Estimates for ideal, clean interfaces

Q: What does ML-estimated r2SCAN+rVV10 give for Im-3m Nb(110) on C2/m Ca3V2O8(100) (remark: this method failed a lab check: work of separation)?
A: The work of interfacial separation is 1.68 J/m².

Task: estimate the ML-estimated r2SCAN+rVV10 result for I4/mcm Ta2B(101) on Fm-3m ZrC(100).
Answer: work of interfacial separation 3.29 J/m²

Q: What does ML-estimated r2SCAN+rVV10 give for La(111) on B-ended ScB2(11−21) (aluminium diboride structure) (remark: this method has passed no lab check, and failed one on pairs that react)?
A: The work of separation (WoS) is 3.59 J/m².

Q: What does ML-estimated r2SCAN+rVV10 give for R-3m Bi4Se3(0001) on Cmcm FeAl6(001)?
A: The work of interfacial separation is 1.08 J/m².

Task: estimate the ML-estimated r2SCAN+rVV10 result for hexagonal Pm(0001) grown on rhombohedral Cr2O3(0001) (remark: this method failed a lab check: work of separation).
Answer: work of interfacial separation 2.87 J/m²

Task: estimate the ML-estimated r2SCAN+rVV10 result for tetragonal InBi(102) grown on tetragonal CuGaS2(101) (remark: this method failed a lab check: work of separation).
Answer: work of interfacial separation 0.48 J/m²

Q: What does ML-estimated r2SCAN+rVV10 give for Fdd2 Y3Ge5(011) on I4/mmm ZrH2(101)?
A: The work of interfacial separation is 1.97 J/m².

Q: What does ML-estimated r2SCAN+rVV10 give for Pm-3m YMg(100) on R-3c Ga2O3(10-11) (remark: this method failed a lab check: work of separation)?
A: The work of interfacial separation is 3.47 J/m².

Task: estimate the ML-estimated r2SCAN+rVV10 result for orthorhombic CoGe2(110) grown on monoclinic Co2Al9(101).
Answer: work of interfacial separation 3.34 J/m²

Q: What does ML-estimated r2SCAN+rVV10 give for W(110) [Im-3m] grown on cubic ZnSe(110) (remark: this method failed a lab check: work of separation)?
A: The work of interfacial separation is 2.14 J/m².

Q: What does ML-estimated r2SCAN+rVV10 give for C2/c Pd5B2(100) on Im-3m W(110)?
A: The work of interfacial separation is 4.5 J/m².

Q: What does ML-estimated r2SCAN+rVV10 give for tetragonal SrGa4(112) grown on cubic LaMg2(100)?
A: The work of interfacial separation is 1.88 J/m².

Task: estimate the ML-estimated r2SCAN+rVV10 result for tetragonal Pa(110) grown on tetragonal MgF2(101) (remark: this method failed a lab check: work of separation).
Answer: work of interfacial separation 1.2 J/m²

Q: What does ML-estimated r2SCAN+rVV10 give for Imma Ca3GeO(121) on R-3c AlF3(10-14)?
A: The work of interfacial separation is 1.08 J/m².

Task: estimate the ML-estimated r2SCAN+rVV10 result for W(110) in contact with CuAl2-type Ta2Si(112) (remark: this method has passed no lab check, and failed one on pairs that react).
Answer: work of separation (WoS) 4.84 J/m²

Task: estimate the ML-estimated r2SCAN+rVV10 result for orthorhombic Pd2B(101) grown on cubic YB12(110).
Answer: work of interfacial separation 2.81 J/m²

Q: What does ML-estimated r2SCAN+rVV10 give for monoclinic Cu6Sn5(001) grown on cubic Ir(100)?
A: The work of interfacial separation is 4.02 J/m².

Task: estimate the ML-estimated r2SCAN+rVV10 result for F-43m BN(110) on P3221 SiO2(10-10).
Answer: work of interfacial separation 2.33 J/m²

Q: What does ML-estimated r2SCAN+rVV10 give for cubic BN(100) grown on rhombohedral SbI3(10-11)?
A: The work of interfacial separation is 0.44 J/m².

Task: estimate the ML-estimated r2SCAN+rVV10 result for tetragonal YSi2(101) grown on hexagonal Co(10-11).
Answer: work of interfacial separation 3.75 J/m²

Q: What does ML-estimated r2SCAN+rVV10 give for hexagonal Zr2InN(10-10) grown on cubic Th(100)?
A: The work of interfacial separation is 1.73 J/m².

Q: What does ML-estimated r2SCAN+rVV10 give for cubic ScNi2(100) grown on tetragonal Ba2ZnN2(001) (remark: this method failed a lab check: work of separation)?
A: The work of interfacial separation is 2.03 J/m².

Q: What does ML-estimated r2SCAN+rVV10 give for P63/mmc La(0001) on F-43m GaP(111)B (remark: this method failed a lab check: work of separation)?
A: The work of interfacial separation is 2.63 J/m².

Q: What does ML-estimated r2SCAN+rVV10 give for cubic Rh(111) grown on hexagonal NbB2(11-20)?
A: The work of interfacial separation is 4.92 J/m².

Task: estimate the ML-estimated r2SCAN+rVV10 result for orthorhombic BaPd(010) grown on tetragonal MnGa(001).
Answer: work of interfacial separation 1.55 J/m²

Task: estimate the ML-estimated r2SCAN+rVV10 result for Al(111) in contact with anti-anatase-type Mo2N(001) (remark: this method has passed no lab check, and failed one on pairs that react).
Answer: work of separation (WoS) 2.92 J/m²

Task: estimate the ML-estimated r2SCAN+rVV10 result for cubic TmAu(100) grown on cubic Cu(100).
Answer: work of interfacial separation 3.06 J/m²

Task: estimate the ML-estimated r2SCAN+rVV10 result for orthorhombic ScGe(001) grown on cubic Na(110).
Answer: work of interfacial separation 0.81 J/m²

Q: What does ML-estimated r2SCAN+rVV10 give for orthorhombic CaSc2O4(001) grown on tetragonal HgI2(001)?
A: The work of interfacial separation is 0.38 J/m².

Task: estimate the ML-estimated r2SCAN+rVV10 result for cubic YRh2(100) grown on orthorhombic CaTiO3(100) (remark: this method failed a lab check: work of separation).
Answer: work of interfacial separation 1.77 J/m²

Q: What does ML-estimated r2SCAN+rVV10 give for tetragonal Ag2BaGeS4(100) grown on tetragonal CdAs2(100)?
A: The work of interfacial separation is 0.62 J/m².

Task: estimate the ML-estimated r2SCAN+rVV10 result for orthorhombic Cu2SnTe3(010) grown on rhombohedral RbDyO2(10-14) (remark: this method failed a lab check: work of separation).
Answer: work of interfacial separation 0.49 J/m²